Predictions of a model fitted to DFT for materials that may not exist (not first-principles results).

## SrLaIr4 [F-43m]
ML-DFT-r2SCAN results
real dielectric function ε1(633 nm): -16.8

## In3Ir4Mg2 [P-1, No. 2]
ML-DFT-r2SCAN results
real dielectric function ε1(633 nm): -2.8